Machine-learning estimates for materials that may not exist (not simulated directly)

We ran ML-DFT (r2SCAN) on CuSi on HfSiO4 (remark: a learned potential made the glass) and found that its unrelaxed work of separation is 0.78 J/m².
We ran ML-DFT (r2SCAN) on Pt3Tc on SiO2 (remark: a learned potential made the glass) and found that its unrelaxed work of separation is 0.60 J/m².
When AlCr on amorphous SiO2 is calculated with ML-DFT (r2SCAN) (remark: a learned potential made the glass), the unrelaxed work of separation is 0.69 J/m².
When CoY on amorphous HfO2 is calculated with ML-DFT (r2SCAN) (remark: a learned potential made the glass), the unrelaxed work of separation is 3.14 J/m².
When largely disordered PbTa on ZrO2 is calculated with ML-DFT (r2SCAN) (remark: a learned potential made the glass), the unrelaxed work of separation is 1.12 J/m².
When Ta3Ca on amorphous ZrO2 is calculated with ML-DFT (r2SCAN) (remark: a learned potential made the glass), the unrelaxed work of separation is 2.96 J/m².
We ran ML-DFT (r2SCAN) on Co3Rh on SiO2 (remark: a learned potential made the glass) and found that its unrelaxed work of separation is 0.90 J/m².
When crystalline Hf3MoN4 on HfO2 is calculated with ML-DFT (r2SCAN) (remark: a learned potential made the glass), the unrelaxed work of separation is 2.45 J/m².
We ran ML-DFT (r2SCAN) on crystalline CdTi on amorphous Al2O3 with 2 O/nm² between them (remark: a learned potential made the glass) and found that its unrelaxed work of separation is 2.57 J/m².
We ran ML-DFT (r2SCAN) on Mo3Al on SiO2 (remark: a learned potential made the glass) and found that its unrelaxed work of separation is 1.17 J/m².
We ran ML-DFT (r2SCAN) on NiV on amorphous SiO2 (remark: a learned potential made the glass) and found that its unrelaxed work of separation is 1.18 J/m².
We ran ML-DFT (r2SCAN) on Ta3In on amorphous SiO2 (remark: a learned potential made the glass) and found that its unrelaxed work of separation is 0.70 J/m².